ML-r2SCAN+rVV10 predicts that Sr3AsBrCl2 (P4/mmm) has a spacing of the two lowest CBs of 0.0 eV.
ML-r²SCAN gives O6 Pt1 Sb1 Sr1 (#149) an absolute hydrostatic piezoelectric constant d$_{h}$ of 0.0 pC/N.